Pd<sub>2</sub>Te (space group I4/mmm) by ML-r²SCAN => reflectance at a wavelength of 633 nm 53.1 %
PbZrS<sub>3</sub> (space group Pnma) by ML-r²SCAN => vibrational free energy at 298 K -26 meV/atom
Al<sub>2</sub>Pt<sub>2</sub>Zn (space group Pmma) by ML-r²SCAN => v<sub>m</sub> 2.53 km s⁻¹
HfTa<sub>2</sub>C<sub>2</sub> (space group Immm) by ML-r²SCAN => electronic density of states N(E<sub>F</sub>) with SO coupling 0.260 per eV per atom
Sr<sub>6</sub>PtCuAu<sub>2</sub> (space group R3) by ML-r²SCAN => predicted electronic band gap E<sub>g</sub> with SOC included 0.00 eV
MgPt(AlO<sub>3</sub>)<sub>2</sub> (space group R-3) by ML-r²SCAN => Froehlich coupling parameter of the electron polaron 3.37
LiAlGe<sub>2</sub>P<sub>4</sub> (space group Pc) by ML-r²SCAN => vibrational free energy at 1000 K -271 meV/atom
Sr6AlIn2Pd3 (space group Pmmm) by ML-r²SCAN => absorption cross section per particle volume (C<sub>abs</sub>/V) for a small sphere immersed in water, 700 to 1350 nm 7.39 μm²/μm³
MnNi<sub>4</sub>Pt<sub>4</sub> (space group I4/mmm) by ML-r²SCAN => C13 181 GPa
ScCoGeO5 (space group Pnma) by ML-r2SCAN+U => density ρ 4.87 g/cc
barium triselenide (100)/manganese titanate (0001) interface by ML-r2SCAN+rVV10 => interface dipole (ID) 0.67 eV
Rb<sub>2</sub>PaBr<sub>6</sub> (space group P2<sub>1</sub>/c) by ML-r2SCAN+rVV10 => predicted min. direct gap 1.20 eV
ordered Mg<sub>0.125</sub>Zn<sub>0.875</sub>O (space group Cm), Zr<sub>Zn</sub> defect by ML-HSE06 (remark: further charges may be stable) => donor ionization energy (+/0) 0.13 eV
SrMnF4 (space group I4/mcm) by ML-r2SCAN+U => V/N 14.8 A^3/atom
Sr<sub>8</sub>AgSb<sub>5</sub> (space group P-6c2) by ML-r2SCAN + SOC => spin splitting Δ<sub>CB</sub> 23.8 meV
Sr<sub>3</sub>YSe<sub>4</sub> (space group Cmmm) by ML-r2SCAN+rVV10 => ε<sub>2</sub> at 633 nm 0.6